Crystal & Space group & Method & Compression modulus [GPa] \\
\hline
Sc$_{6}$BiSb$_{3}$As$_{2}$ & C2/m & ML-r²SCAN & 75 \\
Sr$_{3}$Ca$_{2}$Rh$_{2}$Au$_{20}$ & P3 & ML-r²SCAN & 100 \\
MgLiTlGeTe4 & No. 217 & ML-r²SCAN+rVV10 & 24.7 \\
Mg$_{15}$Be$_{2}$HgSe$_{9}$S$_{9}$ & P4$_{3}$2$_{1}$2 & ML-r²SCAN & 61 \\